Surrogate-model predictions

Compound  Method  Remark  Result
Dy$_2$O$_2$Te (101)/Na$_2$O (111) interface  ML-estimated r2SCAN+rVV10  -  work of separation (WoS) 0.91 J m⁻²
Pm-3m YB6(111) on Pm-3m ScAl3(111)  ML-estimated r2SCAN+rVV10  -  work of separation (WoS) 3 J m⁻²
SrBiO$_3$ (010)/Te$_2$SO$_7$ (010) interface  ML-estimated r2SCAN+rVV10  -  work of separation (WoS) 0.4 J m⁻²
P63/mmc Cr2AlC(0001) on Pca21 ZrO2(210)  ML-estimated r2SCAN+rVV10  this method failed a lab check: work of separation  work of separation (WoS) 1.85 J m⁻²
Co$_3$O$_4$ (110)/GaAs (110) interface  ML-estimated r2SCAN+rVV10  -  work of separation (WoS) 1.44 J m⁻²
Bi$_2$O$_2$Se (103)/RbGeI$_3$ (110) interface  ML-estimated r2SCAN+rVV10  -  work of separation (WoS) 0.23 J m⁻²
YSe (100)/InAs (100) interface  ML-estimated r2SCAN+rVV10  this method failed a lab check: work of separation  work of separation (WoS) 1.02 J m⁻²
MgF$_2$ (110)/AlP (110) interface  ML-estimated r2SCAN+rVV10  -  work of separation (WoS) 1.14 J m⁻²
P63/m Si3N4(0001) on R-3m CdCl2(0001)  ML-estimated r2SCAN+rVV10  -  work of separation (WoS) 0.33 J m⁻²
Pm-3n Nb3Te(110) on P21/m PbTi3O7(100)  ML-estimated r2SCAN+rVV10  this method failed a lab check: work of separation  work of separation (WoS) 2.3 J m⁻²
TiSi$_2$ (111) [Fddd]/ZrTe (11$\bar{2}$0) interface  ML-estimated r2SCAN+rVV10  -  work of separation (WoS) 1.7 J m⁻²
MoGe$_2$ (001)/ThSiO$_4$ (100) interface  ML-estimated r2SCAN+rVV10  this method failed a lab check: work of separation  work of separation (WoS) 1.45 J m⁻²
CuAu (001)/Au (111) interface  ML-estimated r2SCAN+rVV10  -  work of separation (WoS) 2.99 J m⁻²
PtGe$_2$ (110)/Cs$_2$Se$_3$ (110) interface  ML-estimated r2SCAN+rVV10  this method failed a lab check: work of separation  work of separation (WoS) 0.69 J m⁻²
Pm-3n Nb3Te(100) on F-43m InP(100)  ML-estimated r2SCAN+rVV10  this method failed a lab check: work of separation  work of separation (WoS) 2.97 J m⁻²
Pt (111)–Ta-terminated TaN (0001) (tungsten carbide type) interface  ML-estimated r2SCAN+rVV10  this method has passed no lab check, and failed one on pairs that react  interfacial cleavage energy 6.36 J m⁻²
ZrIr$_3$ (100)/AgScSe$_2$ (10$\bar{1}$2) interface  ML-estimated r2SCAN+rVV10  this method failed a lab check: work of separation  work of separation (WoS) 2.24 J m⁻²
Ni$_3$Ge (100)/Ni (111) interface  ML-estimated r2SCAN+rVV10  -  work of separation (WoS) 4.65 J m⁻²
Ni$_2$Ge (101)/Sb$_2$Te$_3$ (0001) interface  ML-estimated r2SCAN+rVV10  this method failed a lab check: work of separation  work of separation (WoS) 1.16 J m⁻²
Os(0001) on HfGeO4(001) (scheelite structure)  ML-estimated r2SCAN+rVV10  this method failed a lab check: a work of adhesion's change between two substrates  interfacial cleavage energy 1.74 J m⁻²
V$_3$B$_2$ (100)/BaSiN$_2$ (010) interface  ML-estimated r2SCAN+rVV10  this method failed a lab check: work of separation  work of separation (WoS) 0.78 J m⁻²
CoAl (110)/orthorhombic CsPbBr$_3$ (010) interface  ML-estimated r2SCAN+rVV10  this method failed a lab check: work of separation  work of separation (WoS) 0.88 J m⁻²
ZrRh$_3$ (100)/V$_8$N (100) interface  ML-estimated r2SCAN+rVV10  -  work of separation (WoS) 5.86 J m⁻²
P63/mmc CaIn2P2(10-10) on Fm-3m LiI(100)  ML-estimated r2SCAN+rVV10  -  work of separation (WoS) 0.35 J m⁻²
TmTl (110)/Sb (0001) interface  ML-estimated r2SCAN+rVV10  -  work of separation (WoS) 1.2 J m⁻²
ZrAl$_3$ (001)/CaMg$_2$Bi$_2$ (0001) interface  ML-estimated r2SCAN+rVV10  this method failed a lab check: work of separation  work of separation (WoS) 1.21 J m⁻²
Ag (111)/CoGa$_3$ (111) interface  ML-estimated r2SCAN+rVV10  -  work of separation (WoS) 1.89 J m⁻²
P213 CoSi(111) on P63/mmc Ta4AlC3(0001)  ML-estimated r2SCAN+rVV10  -  work of separation (WoS) 5.01 J m⁻²
Fm-3m Au(100) on P4/mmm CoPt(001)  ML-estimated r2SCAN+rVV10  -  work of separation (WoS) 3.52 J m⁻²
Pm-3n W(100) on Fm-3m ThN(110)  ML-estimated r2SCAN+rVV10  -  work of separation (WoS) 3.52 J m⁻²
V$_3$Sb (100)/Cr$_2$AlC (0001) interface  ML-estimated r2SCAN+rVV10  -  work of separation (WoS) 4.52 J m⁻²
IrGe$_4$ (10$\bar{1}$1)/Au (110) interface  ML-estimated r2SCAN+rVV10  -  work of separation (WoS) 1.98 J m⁻²